Estimates from a network trained on simulations for real and hypothetical materials (not simulated directly).

tetragonal ZnY4 in I4/mmm, no. 139 was studied in ML-r2SCAN, where its absorption cross section per unit volume of a small sphere in water from 700 to 1350 nm equals 7.0 μm²/μm³. tetragonal AlCu2SrSe4 in I-42m, no. 121 was studied in ML-r2SCAN, where its absorption cross section per unit volume of a small sphere in water from 700 to 1350 nm equals 6.8 μm²/μm³.